Machine-learning estimates, not calculations

{"formula": "wurtzite AlN", "case": "As on N's site next to interstitial C", "xc": "ML-HSE06", "remark": "shallow levels aren't counted", "ε(+2/+1) − E_V [eV]": 1.97}
{"formula": "4H-SiC", "case": "defect pair of an interstitial vanadium atom and an interstitial nickel atom", "xc": "ML-HSE06", "complex binding energy for (Ni_i-vanadium_i)^0 formed from Ni_i^0 + vanadium_i^0 (energy released on pairing) [eV]": 1.05}
{"formula": "ZrSiO4", "sg": "I41/amd", "case": "diffusing Pt interstitials [0], zircon-type", "xc": "ML-predicted HSE06", "hopping barrier for long-range diffusion [eV]": 0.57}
{"formula": "diamond cubic Si", "sg": "Fd-3m, no. 227", "case": "vanadium interstitial defect next to a cobalt interstitial defect", "xc": "ML-HSE06", "association energy (positive = bound) for Co_{i}¹⁺ + vanadium_{i}¹⁺ -> (Co_{i}-vanadium_{i})²⁺ [eV]": 0.06}
{"formula": "HfZrO4", "sg": "Pc", "case": "substitutional copper on the zirconium sublattice next to a sodium interstitial, an ordered alloy", "xc": "ML-estimated HSE06", "binding energy of the complex formed via Cu_Zr(+1) + Na_i(+1) → Cu_Zr–Na_i(+2) [eV]": 0.54}
{"formula": "polar orthorhombic HfO2", "case": "Mn substituting Hf and migrating via a Hf vacancy [-1]", "xc": "surrogate r2SCAN", "hopping barrier for long-range diffusion [eV]": 2.66}
{"formula": "α-Al2O3", "case": "Zn on Al's site next to interstitial O", "xc": "ML-estimated HSE06", "remark": "shallow levels aren't counted", "(+2/+1) level measured from the valence band maximum [eV]": 0.16}
{"formula": "anatase TiO2", "case": "nearest-neighbour configuration of Ta on the Ti sublattice and Al at a site normally held by Ti", "xc": "ML-predicted HSE06", "E_B (neutral) [eV]": 3.02}
{"formula": "2H-WSe2", "sg": "P63/mmc", "case": "complex of Ge replacing a W atom and a C interstitial", "xc": "surrogate HSE06", "binding energy (positive if they attract) (between neutral defects) [eV]": 2.76}
{"formula": "C", "sg": "Fd-3m", "case": "Cr migration by the vacancy mechanism, diamond-cubic, on C's site, paired with a vacancy of C, charge 0", "xc": "ML-r2SCAN", "migration barrier [eV]": 8.67}
{"formula": "Ge-I", "case": "defect pair of vanadium in an interstitial position and iron in an interstitial position", "xc": "ML-HSE06", "remark": "shallow levels aren't counted", "(+/0) charge transition level above the VBM [eV]": 0.62}
{"formula": "monoclinic Ga2O3", "case": "nearest-neighbour configuration of a vacant Ga site and the V_Ga defect", "xc": "estimated HSE06", "binding energy (positive if they attract) (between neutral defects) [eV]": 1.65}
{"formula": "m-ZrO2", "case": "Sn occupying one Zr site immediately neighbouring interstitial Cl", "xc": "surrogate HSE06", "remark": "shallow levels aren't counted", "charge transition level (-1/-3) below the conduction band minimum [eV]": 0.94}
{"formula": "α-quartz SiO2", "case": "nearest-neighbor pair of substitutional Hf on the Si sublattice and substitutional Ca on the Si sublattice", "xc": "ML-estimated HSE06", "remark": "shallow levels aren't counted", "position of the +1/0 level above the VBM [eV]": 0.67}
{"formula": "InGaAs2", "sg": "P-4m2", "case": "Si interstitial with charge 0, ordered zinc-blende", "xc": "surrogate r2SCAN", "energy barrier for diffusion (excluding formation) [eV]": 0.63}
{"formula": "B4 ZnO", "case": "complex of Ga at a site normally held by Zn and C on the O sublattice at nearest-neighbour separation", "xc": "estimated HSE06", "energy released by the reaction C_O(0) + Ga_Zn(+1) → C_O–Ga_Zn(+1) [eV]": 0.18}